Estimates for ideal, clean interfaces

Q: What does ML-estimated r2SCAN+rVV10 give for P-6m2 WC(10-10) on P6/mmm LaCu2(10-10)?
A: The W_sep is 3.8 J m-2.

Q: What does ML-estimated r2SCAN+rVV10 give for an orthorhombic IrSi(101)/tetragonal CoPt(001) junction?
A: The W_sep is 4.1 J m-2.

Q: What does ML-estimated r2SCAN+rVV10 give for P-3m1 SiTe2(01-11) on Fm-3m NbN(100)?
A: The W_sep is 1.4 J m-2.

Q: What does ML-estimated r2SCAN+rVV10 give for Pnma IrSi(010) on Pmmn TaNi3(100)?
A: The W_sep is 4.2 J m-2.

Task: estimate the ML-estimated r2SCAN+rVV10 result for a hexagonal Zr₅Ge₃(10-10)/tetragonal MgAs₄(100) junction (remark: this method failed a lab check: work of separation).
Answer: W_sep 2.7 J m-2

Task: estimate the ML-estimated r2SCAN+rVV10 result for a monoclinic TaAs₂(10-1)/orthorhombic CaBr₂(010) junction (remark: this method failed a lab check: work of separation).
Answer: W_sep 0.4 J m-2

Task: estimate the ML-estimated r2SCAN+rVV10 result for a hexagonal NbAu₂(10-11)/rhombohedral RbTbSe₂(10-14) junction (remark: this method failed a lab check: work of separation).
Answer: W_sep 1.2 J m-2

Task: estimate the ML-estimated r2SCAN+rVV10 result for a cubic MnS(100)/tetragonal SnO₂(100) junction.
Answer: W_sep 0.7 J m-2

Task: estimate the ML-estimated r2SCAN+rVV10 result for C2/m Nb2Se(100) on Fd-3m Si(111) (remark: this method failed a lab check: work of separation).
Answer: W_sep 2 J m-2

Q: What does ML-estimated r2SCAN+rVV10 give for the Ni(111)/NbSi₂(0001) (C40 structure) interface (remark: this method has passed no lab check, and failed one on pairs that react)?
A: The W_sep is 4.5 J m-2.

Task: estimate the ML-estimated r2SCAN+rVV10 result for a cubic Ge(111)/SnSe(100) [Pnma] junction.
Answer: W_sep 0.8 J m-2

Task: estimate the ML-estimated r2SCAN+rVV10 result for Cmcm ZrGe2(001) on P63/mcm Ti5Si3(10-10).
Answer: W_sep 3.6 J m-2

Task: estimate the ML-estimated r2SCAN+rVV10 result for a SiC(110) [F-43m]/cubic HfPdSn(100) junction.
Answer: W_sep 2.4 J m-2

Q: What does ML-estimated r2SCAN+rVV10 give for a cubic Co₂MnSi(110)/hexagonal Ru(10-11) junction?
A: The W_sep is 4.9 J m-2.

Task: estimate the ML-estimated r2SCAN+rVV10 result for Pd(111) on Mo2N(001) (anti-anatase structure) (remark: this method has passed no lab check, and failed one on pairs that react).
Answer: W_sep 3.8 J m-2

Q: What does ML-estimated r2SCAN+rVV10 give for P4/mmm PdHg(101) on P-3m1 ZrTe2(0001)?
A: The W_sep is 0.8 J m-2.